Output of a DFT surrogate for materials that may not exist (not simulated directly):

formula	symmetry	method	remark	result
NdAlBi2	I4_122	ML-r2SCAN, quasi-harmonic to first order	-	r2SCAN-calculated average linear thermal expansivity at T = 300 K 14.6 ppm/K
a-Hf29Ag18Te53	-	ML-r2SCAN with HSE06's shift	a learned potential made the glass; this method failed a lab check	predicted Tauc band gap 1.48 eV
BaRhSn4 (010) surface	Cmcm	ML-RPBE	-	E_ads of CO (RPBE) -0.22 eV
Sr2ScAlO5	Cmc21	ML-r²SCAN	-	m_e* 0.79 m_e
Ba2Sr2As5Pd5Au	R-3	ML-PBEsol+SOC	-	electrical resistivity at 300 K 50 μΩ cm
amorphous N46Ge30Ta24 oxide	-	ML-r²SCAN	a learned potential made the glass	static dielectric constant 10.3
Hf3CAs2	Immm	ML-GGA-PBEsol	-	electrical resistivity at 300 K 22.7 μΩ cm
ordered HfAl2Se2.5S2.5	P3m1	ML-r2SCANh	without LO-TO splitting	top zone-centre optical mode 520 cm^-1
film of Si(100) on AgCuS(010)	-	ML-r2SCAN+rVV10	this method failed a lab check	interfacial work of separation 1.74 J/m^2
IrTc/a-ZrO2 stack	-	ML-r²SCAN	a learned potential made the glass; this method failed a lab check	effective work function 4.51 eV
film of Mg(0001) on Ti-ended PbTiO3(100)	-	ML-r2SCAN+rVV10 with HSE06 band edges	-	Schottky barrier Φ_n 0.28 eV
amorphous 33.3Al2O3·63.9SiO2·2.7La2O3	-	ML-r²SCAN	a learned potential made the glass	ΔE_f -3.04 eV atom⁻¹
film of ZrAl3(001) on cubic SrZrO3(110)	-	ML-r2SCAN+rVV10	this method failed a lab check	interfacial work of separation 1.62 J/m^2
TlIn4S5I	Pmn2_1	ML-r2SCAN+rVV10	-	formation energy from the elements -0.72 eV atom⁻¹
CaS(100)/Si2CN4(100) heterojunction	-	ML-r2SCAN+rVV10 with HSE06 band edges	-	barrier height for holes going from CaS to Si2CN4 0.59 eV
ZrAl3/GaP(001) contact	-	ML-r2SCAN with HSE06 band edges	this method failed a lab check	Schottky barrier Φ_n 1.02 eV
amorphous Hf66Ta23Ge11 oxide	-	ML-r2SCAN+rVV10	a learned potential made the glass	energy of formation -3.34 eV atom⁻¹
Cs2S3(010)/CaZrO3(010) heterojunction	-	ML-r2SCAN+rVV10 with HSE06 band edges	-	barrier height for holes going from Cs2S3 to CaZrO3 1.64 eV
Cr4OF7	Cmc2_1	ML-r2SCAN+U	-	shear modulus of elasticity 27.9 GPa
a-Ta27Te41S32	-	ML-r2SCAN with HSE06's shift	a learned potential made the glass; this method failed a lab check	predicted Tauc band gap 1.34 eV
a-Si50Te50 (at.%)	-	ML-r2SCAN+D3	a learned potential made the glass	predicted band gap (tail states excluded) 1.31 eV
Ca2PrSi4 (010) surface	Immm	ML-r²SCAN	-	vacuum work function 2.82 eV
In0.1875Al0.25Ga0.5625As/AlP heterojunction, coherently strained to (110)-oriented Ge	-	ML-HSE06+SOC	this method failed a lab check	barrier height for electrons going from In0.1875Al0.25Ga0.5625As to AlP -0.30 eV
AlxGa1−xAs (x = 0.125)/InxAl1−xAs (x = 0.4375) heterojunction, coherently strained to (001)-oriented GaAs	-	ML-HSE06+SOC	this method failed a lab check	barrier height for holes going from Al0.125Ga0.875As to In0.4375Al0.5625As 0.09 eV
Y2GeO5 (100) surface	C2/c	ML-r²SCAN	-	ionization potential 6.26 eV
C14H9BrO3S	P2_1	ML-r2SCAN+rVV10	-	m_h* 7.9 m_e
Sc2RuInN	P4/mmm	ML-r²SCAN	-	shear modulus of elasticity 72 GPa
AgRhMgF6	P-31c	ML-HSE06	-	predicted energy band gap 4.03 eV
Na16Mg9Be3O20	P21/m	ML-r²SCAN	-	lattice contribution to the thermal conductivity at 300 K (directional average, single isotope per element, r2SCAN + BTE) 3.8 W/m·K
Sc3In3CoAu2	P6_3	ML-r²SCAN	-	shear modulus of elasticity 44.8 GPa
LaGaxIn1−xO3 (x = 0.75)/CaxPb1−xSnO3 (x = 0.5) heterojunction, coherently strained to (001)-oriented NdScO3	-	an ML model of a dielectric-dependent hybrid+SOC	this method failed a lab check	barrier height for electrons going from LaGa0.75In0.25O3 to Ca0.5Pb0.5SnO3 -1.36 eV
BaZrO3/YInO3 heterojunction, coherently strained to (001)-oriented Ba0.5Pb0.5Hf0.25Sn0.75O3	-	an ML model of a dielectric-dependent hybrid+SOC	this method failed a lab check	barrier height for holes going from BaZrO3 to YInO3 -0.42 eV